Task: estimate the ML model of a dielectric-dependent hybrid+SOC result for the SrZrO3/NaTaO3 heterojunction on K0.5Na0.5Ta0.25Nb0.75O3(001) (remark: this method failed a lab check).
Answer: conduction-band edge of NaTaO3 above that of SrZrO3 -1.5 eV

Task: estimate the ML model of a dielectric-dependent hybrid+SOC result for the PbZrO3/LaScxIn1−xO3 (x = 0.5) heterojunction on BaSnO3(001) (remark: this method failed a lab check).
Answer: conduction-band edge of LaSc0.5In0.5O3 above that of PbZrO3 2.1 eV

Task: estimate the ML model of a dielectric-dependent hybrid+SOC result for La0.5Bi0.5InO3/Ba0.5Pb0.5TiO3 on SrHfO3(001) (remark: this method failed a lab check).
Answer: conduction-band edge of Ba0.5Pb0.5TiO3 above that of La0.5Bi0.5InO3 -1.3 eV

Q: What does an ML model of a dielectric-dependent hybrid+SOC give for the PbGeO3/KNbO3 heterojunction on K0.5Ag0.5TaO3(001) (remark: this method failed a lab check)?
A: The conduction-band edge of KNbO3 above that of PbGeO3 is 1.2 eV.

Q: What does an ML model of a dielectric-dependent hybrid+SOC give for the β-AlxIn1−xGaO3 (x = 0.5)/β-AlGaO3 heterojunction on β-Al0.5Ga1.5O3(010) (remark: this method failed a lab check)?
A: The conduction-band edge of β-AlGaO3 above that of β-Al0.5In0.5GaO3 is 1.3 eV.

Task: estimate the ML model of a dielectric-dependent hybrid+SOC result for NaSbO3/BiAl0.5Ga0.5O3 on AgNbO3(001) (remark: this method failed a lab check).
Answer: conduction-band edge of BiAl0.5Ga0.5O3 above that of NaSbO3 1.2 eV

Task: estimate the ML model of a dielectric-dependent hybrid+SOC result for the SrSnxTi1−xO3 (x = 0.25)/SrxPb1−xHfO3 (x = 0.5) heterojunction on CaHfO3(001) (remark: this method failed a lab check).
Answer: conduction-band edge of Sr0.5Pb0.5HfO3 above that of SrSn0.25Ti0.75O3 1.1 eV

Task: estimate the ML model of a dielectric-dependent hybrid+SOC result for the β-AlInxGa1−xO3 (x = 0.25)/β-(InxGa1−x)2O3 (x = 0.125) heterojunction on β-AlGaO3(−201) (remark: this method failed a lab check).
Answer: conduction-band edge of β-In0.25Ga1.75O3 above that of β-AlIn0.25Ga0.75O3 -0.7 eV

Q: What does an ML model of a dielectric-dependent hybrid+SOC give for PbTiO3/KNbO3 on K0.5Ag0.5TaO3(001) (remark: this method failed a lab check)?
A: The conduction-band edge of KNbO3 above that of PbTiO3 is -0.5 eV.

Task: estimate the ML model of a dielectric-dependent hybrid+SOC result for the β-(AlxGa1−x)2O3 (x = 0.125)/β-AlxIn1−xGaO3 (x = 0.5) heterojunction on β-Ga2O3(010) (remark: this method failed a lab check).
Answer: conduction-band edge of β-Al0.5In0.5GaO3 above that of β-Al0.25Ga1.75O3 -0.4 eV

Task: estimate the ML model of a dielectric-dependent hybrid+SOC result for the SrxPb1−xHfO3 (x = 0.5)/LaAlxY1−xO3 (x = 0.5) heterojunction on KTaO3(001) (remark: this method failed a lab check).
Answer: conduction-band edge of LaAl0.5Y0.5O3 above that of Sr0.5Pb0.5HfO3 2.2 eV

Task: estimate the ML model of a dielectric-dependent hybrid+SOC result for the BaxSr1−xHfO3 (x = 0.5)/CaZrO3 heterojunction on PrScO3(001) (remark: this method failed a lab check).
Answer: conduction-band edge of CaZrO3 above that of Ba0.5Sr0.5HfO3 0.2 eV

Q: What does an ML model of a dielectric-dependent hybrid+SOC give for the BaxSr1−xHfO3 (x = 0.5)/PbHfxTi1−xO3 (x = 0.5) heterojunction on KTa0.5Sb0.5O3(001) (remark: this method failed a lab check)?
A: The conduction-band edge of PbHf0.5Ti0.5O3 above that of Ba0.5Sr0.5HfO3 is -1.4 eV.

Task: estimate the ML model of a dielectric-dependent hybrid+SOC result for LaGaO3/PbTiO3 on KTa0.75Nb0.25O3(001) (remark: this method failed a lab check).
Answer: conduction-band edge of PbTiO3 above that of LaGaO3 -2.0 eV

Q: What does an ML model of a dielectric-dependent hybrid+SOC give for the Sr0.5Pb0.5Zr0.75Ti0.25O3/La0.5Y0.5Al0.25Sc0.75O3 heterojunction on PbSn0.5Ti0.5O3(001) (remark: this method failed a lab check)?
A: The conduction-band edge of La0.5Y0.5Al0.25Sc0.75O3 above that of Sr0.5Pb0.5Zr0.75Ti0.25O3 is 2.0 eV.

Task: estimate the ML model of a dielectric-dependent hybrid+SOC result for the SrTiO3/BaxSr1−xTiO3 (x = 0.5) heterojunction on BaTiO3(001) (remark: this method failed a lab check).
Answer: conduction-band edge of Ba0.5Sr0.5TiO3 above that of SrTiO3 -0.1 eV